These calculated values have been blurred a little, so none is exact.

Method: approximate HSE06 hybrid DFT; property: metastable transition level above valence band (+3/+2); structure: the phosphorus-carbon pair (P_N–C_N) in GaN; value: 0.61 eV.
Property: shift of the band offsets (Al0.5Ga0.5As less GaAs); system: Sb in place of As at the interface of Al0.5Ga0.5As on GaAs(001) (1.56×10¹⁴ per cm²); approximate HSE06 hybrid DFT value: 0.02 eV.
We consider the fluorine-aluminum pair (F_O–Al_Zn) in InGaZnO4 (P2/m, no. 10, ordered mixed crystal), for which the approximate r2SCAN meta-GGA lowest energy found relative to the nearest pair (charge +2, 4.95 Å apart) is -0.15 eV.
Using approximate r2SCAN+rVV10 with HSE06 band edges, we find that the conduction offset (film less substrate) for a monoclinic Y2GeO5(20-1)/trigonal HfSe2(0001) heterostructure is about 2.2 eV.
When the scandium-gallium pair (Sc_Mg–Ga_Mg) in MgO is treated with approximate HSE06 hybrid DFT, the binding energy (positive if they attract) (between neutral defects) is about 1.0 eV.
In the approximate r2SCAN meta-GGA description of substitutional Sn on the Ge site at the GaAs/Ge(001) interface (areal density 0.78 × 10¹⁴ cm⁻²), the shift of the band offsets (GaAs less Ge) is about 0.0 eV.
The approximate HSE06 + SOC functional places the electron barrier from the first layer into the second for the junction between GaAs and Zn0.875Cd0.125Se, pseudomorphic on GaAs(110) (remark: this method failed a lab check: barrier for electrons) at 0.1 eV.
Entry for In substituting for Al or Ga at the Al0.5Ga0.5As/GaAs(001) interface (areal density 0.78 × 10¹⁴ cm⁻²): approximate r2SCAN meta-GGA shift of the band offsets (Al0.5Ga0.5As less GaAs) = 0.0 eV.
The short answer is that the approximate HSE06 hybrid DFT segregation energy (from the interior of GaAs) for Mn substituting for Al or Ga at the Al0.25Ga0.75As/GaAs(001) interface (areal density 1.56 × 10¹⁴ cm⁻²) is 0.1 eV.
Property: segregation energy (from the interior of GaAs); system: interstitial Cu at the In0.25Ga0.75As/GaAs(001) interface (areal density 1.56 × 10¹⁴ cm⁻²); approximate r2SCAN meta-GGA value: -0.08 eV.
